Values estimated by a neural network for possibly hypothetical materials (not first-principles results).

glassy Al0.05As0.14Te0.64Se0.17
functional: an ML model of a learned potential
density: 5.30 g/cm³

glassy Ge0.89Ta0.11O2.06
functional: an ML model of a learned potential
density: 3.61 g/cm³

amorphous Ga10As3Te80Se7
functional: an ML model of a learned potential
density: 5.55 g/cm³

amorphous Sb oxynitride with 37% N
functional: an ML model of a learned potential
density: 5.06 g/cm³

glassy Al0.51Sr0.49O1.25
functional: an ML model of a learned potential
density: 3.70 g/cm³

glassy As0.66Se0.09S0.25
functional: an ML model of a learned potential
density: 3.85 g/cm³

glassy Si0.29Te0.26Se0.45
functional: an ML model of a learned potential
density: 3.57 g/cm³

glassy Ga0.08Ge0.27Sb0.31Se0.34
functional: an ML model of a learned potential
density: 5.23 g/cm³

glassy aluminum silicon scandium titanium oxynitride (Si/(Al+Si+Sc+Ti) = 0.4, Sc/(Al+Si+Sc+Ti) = 0.11, Ti/(Al+Si+Sc+Ti) = 0.07, N/(N+O) = 0.3)
functional: an ML model of a learned potential
density: 2.95 g/cm³

amorphous Si48Al44Ta8 oxynitride with 6% N
functional: an ML model of a learned potential
density: 2.99 g/cm³

glassy Ge0.24Sb0.13Te0.52Se0.11
functional: an ML model of a learned potential
density: 5.39 g/cm³

glassy tellurium lanthanum oxynitride (La/(Te+La) = 0.06, N/(N+O) = 0.2)
functional: an ML model of a learned potential
density: 4.82 g/cm³

glassy Si0.61Ta0.24Sc0.15O2.04
functional: an ML model of a learned potential
density: 3.61 g/cm³

glassy Ge0.1Sb0.18S0.72
functional: an ML model of a learned potential
density: 3.13 g/cm³

glassy Al0.62Si0.31Y0.07O1.66
functional: an ML model of a learned potential
density: 2.85 g/cm³

amorphous Sc66Si34 oxynitride with 11% N
functional: an ML model of a learned potential
density: 3.40 g/cm³